Crystal; Symmetry; Method; Reflectance (450 nm) [%]
NiRh4ZnAl2; P4/mmm; ML-r²SCAN; 56.7
Li10Zn5Si2Ge3; P-62m; ML-r²SCAN; 54.0